Surrogate-model predictions

Q: What does ML-predicted r²SCAN+rVV10 give for Pnma BaBr2 (100)/P42/nmc ZrO2 (001)?
A: The work of separation W_sep is 0.6 J m⁻².

Q: What does ML-predicted r²SCAN+rVV10 give for P3121 IrGe4 (0001)/Pm-3n Mo3Ga (111)?
A: The work of separation W_sep is 3.9 J m⁻².

Q: What does ML-predicted r²SCAN+rVV10 give for P63/mmc La(0001) on Pnma IrGe(101)?
A: The work of separation W_sep is 3.4 J m⁻².

Q: What does ML-predicted r²SCAN+rVV10 give for I4/mcm Nb5Si3(100) on Fm-3m Cu(100)?
A: The work of separation W_sep is 3.6 J m⁻².

Q: What does ML-predicted r²SCAN+rVV10 give for R-3 BaSnF6(10-10) on P63mc CdSe(11-20)?
A: The work of separation W_sep is 0.4 J m⁻².

Task: estimate the ML-predicted r²SCAN+rVV10 result for I4/mmm In (001)/P41212 SiO2 (100) (remark: this method failed a lab check: work of separation).
Answer: work of separation W_sep 1.6 J m⁻²

Task: estimate the ML-predicted r²SCAN+rVV10 result for R3m GeTe (11-20)/Pca21 ZrO2 (110).
Answer: work of separation W_sep 0.8 J m⁻²

Task: estimate the ML-predicted r²SCAN+rVV10 result for P63/mmc Ho (10-10)/I4/mcm Zr2Si (101).
Answer: work of separation W_sep 2.8 J m⁻²

Q: What does ML-predicted r²SCAN+rVV10 give for P6/mmm NbAu2(11-20) on Cmc21 Ca3Ti2O7(100) (remark: this method failed a lab check: work of separation)?
A: The work of separation W_sep is 1.5 J m⁻².

Task: estimate the ML-predicted r²SCAN+rVV10 result for Pnma Pt2Ge3 (100)/Fd-3m Ge (111) (remark: this method failed a lab check: work of separation).
Answer: work of separation W_sep 2.1 J m⁻²

Q: What does ML-predicted r²SCAN+rVV10 give for Cmcm CrB (010)/P42/nmc HfO2 (001) (remark: this method failed a lab check: work of separation)?
A: The work of separation W_sep is 2.2 J m⁻².

Task: estimate the ML-predicted r²SCAN+rVV10 result for P63/mmc PtSn(10-11) on P63/mmc RhTe(10-11).
Answer: work of separation W_sep 2.7 J m⁻²

Q: What does ML-predicted r²SCAN+rVV10 give for Pm-3m TiRe(111) on P6/mmm NbB2(10-11)?
A: The work of separation W_sep is 4.2 J m⁻².

Q: What does ML-predicted r²SCAN+rVV10 give for P-3m1 Zr5Te6(10-10) on P63/mmc NiAs(10-11)?
A: The work of separation W_sep is 1.6 J m⁻².

Task: estimate the ML-predicted r²SCAN+rVV10 result for I4/mmm HfH2 (112)/C2/c Pd5B2 (100).
Answer: work of separation W_sep 3.6 J m⁻²

Task: estimate the ML-predicted r²SCAN+rVV10 result for Fm-3m InTe(110) on R-3m KPrS2(10-14) (remark: this method failed a lab check: work of separation).
Answer: work of separation W_sep 0.5 J m⁻²

Task: estimate the ML-predicted r²SCAN+rVV10 result for Fm-3m LaH2 (111)/P63/mmc TaS2 (0001).
Answer: work of separation W_sep 2.3 J m⁻²

Q: What does ML-predicted r²SCAN+rVV10 give for C2/m HgCdO2(100) on R-3m Bi2Se3(0001)?
A: The work of separation W_sep is 0.4 J m⁻².

Q: What does ML-predicted r²SCAN+rVV10 give for P42/mnm IrO2 (100)/Pnma Sb2S3 (100) (remark: this method failed a lab check: work of separation)?
A: The work of separation W_sep is 1.3 J m⁻².

Q: What does ML-predicted r²SCAN+rVV10 give for Cmcm SrSn(010) on Fm-3m Ag(110)?
A: The work of separation W_sep is 1.2 J m⁻².

Q: What does ML-predicted r²SCAN+rVV10 give for the TiAl (101)–N-terminated TaN (10−12) (tungsten carbide type) interface (remark: this method has passed no lab check, and failed one on pairs that react)?
A: The work of separation W_sep is 3.9 J m⁻².

Q: What does ML-predicted r²SCAN+rVV10 give for Pm-3m PrHg(100) on F-43m CdS(100) (remark: this method failed a lab check: work of separation)?
A: The work of separation W_sep is 2.5 J m⁻².

Q: What does ML-predicted r²SCAN+rVV10 give for the Au (001)–fluorite-type SrF2 (110) interface (remark: this method failed a lab check: a work of adhesion's change between two substrates)?
A: The work of separation W_sep is 0.5 J m⁻².

Q: What does ML-predicted r²SCAN+rVV10 give for P-3m1 CaMg2Bi2 (10-11)/Pmn21 Te2SO7 (010)?
A: The work of separation W_sep is 0.4 J m⁻².